Calculated results with some random noise added

approximate HSE06 predicts that a barium atom occupying a hafnium lattice site adjacent to a sulfur atom occupying an oxygen lattice site in monoclinic HfO2 has a (2+/0) CTL above the VBM of 2.05 eV.

approximate HSE06 gives a germanium atom occupying an aluminum lattice site in alpha-Al2O3 a (1+/1-) CTL above the VBM of 5.47 eV.

approximate HSE06 predicts that an aluminum atom occupying a zirconium lattice site adjacent to a tungsten atom occupying a hafnium lattice site in ordered Hf0.5Zr0.5O2 (Pc) (ordered alloy structure) has a (0/1-) CTL above the VBM of 3.89 eV.